Predictions of a model fitted to DFT (not first-principles results).

Calculations on Bi2TeO6(010)/BST50(110) [perovskite (100)] with ML-r²SCAN+rVV10 yield a dipole-induced potential shift at the interface of 0.63 eV.